# Predictions of a model fitted to DFT for known or invented materials

With ML-r2SCAN with HSE06 band edges, we obtain for copper in an interstitial position in lutetium vanadate (space group I41/amd, no. 141) (remark: further charges may be stable) a transition level above valence band (+1/0) of 3.65 eV.

Calculations on a chromium dopant on a gallium site in ordered Ga2CSe0.5S0.5 (space group I-4, no. 82) with ML-HSE06 (remark: further charges may be stable) yield a transition level above valence band (+1/0) of 0.65 eV.

Calculations on a magnesium dopant on a scandium site in NOScZn (space group Pca21, no. 29) with ML-HSE06 (remark: further charges may be stable) yield a transition level above valence band (+1/0) of 0.26 eV.

With ML-HSE06, we obtain for magnesium in an interstitial position in bismuth(III) selenite (space group P21/c, no. 14) (remark: further charges may be stable) a transition level above valence band (+1/0) of 2.76 eV.

Calculations on Sn on In's site in In2AlSb3 (space group I-4m2) with ML-HSE06 (remark: further charges may be stable) yield a transition level above valence band (+1/0) of 0.95 eV.

Calculations on a silicon dopant on a gallium site in ordered LiGaTe0.5Se1.5 (space group C2, no. 5) with ML-r2SCAN+rVV10 with HSE06 band edges (remark: further charges may be stable) yield a transition level above valence band (+1/0) of 2.31 eV.

With ML-r2SCAN with HSE06 band edges, we obtain for a cobalt dopant on a silicon site in carborundum (space group F-43m, no. 216) (remark: further charges may be stable) a transition level above valence band (+1/0) of 1.38 eV.

Calculations on aluminum on the cadmium site in AlCdNO (space group Pca21, no. 29) with ML-HSE06 (remark: further charges may be stable) yield a transition level above valence band (+1/0) of 2.31 eV.

Calculations on B on O's site in VO(PO4) (space group P4/n) with ML-r2SCAN+rVV10 with HSE06 band edges (remark: further charges may be stable) yield a transition level above valence band (+1/0) of 2.06 eV.

Calculations on selenium on the oxygen site in BO2SeY (space group Cmc21, no. 36) with ML-r2SCAN with HSE06 band edges (remark: further charges may be stable) yield a transition level above valence band (+1/0) of 0.47 eV.

With ML-r2SCAN+rVV10 with HSE06 band edges, we obtain for a lanthanum dopant on an oxygen site in GeO3Zn2 (space group P-1, no. 2) (remark: further charges may be stable) a transition level above valence band (+1/0) of 1.67 eV.

With ML-DD-RSH-CAM, we obtain for a missing nitrogen atom in boron nitride (space group P63/mmc, no. 194) (remark: further charges may be stable) a transition level above valence band (+1/0) of 4.15 eV.

With ML-r2SCAN+rVV10 with HSE06 band edges, we obtain for a fluorine dopant on a sulfur site in aluminium thiophosphate (space group P-42c, no. 112) (remark: further charges may be stable) a transition level above valence band (+1/0) of 0.85 eV.

Calculations on an iron dopant on a bromine site in Br4OPaRb (space group C2/m, no. 12) with ML-r2SCAN with HSE06 band edges (remark: further charges may be stable) yield a transition level above valence band (+1/0) of 2.29 eV.

Calculations on a fluorine dopant on a selenium site in Sb2Se2Te (space group R3m, no. 160) with ML-r2SCAN+rVV10 with HSE06 band edges (remark: further charges may be stable) yield a transition level above valence band (+1/0) of 0.66 eV.

Calculations on Zr on La's site in La3CuGeS7 (space group P63) with ML-HSE06 (remark: further charges may be stable) yield a transition level above valence band (+1/0) of 2.02 eV.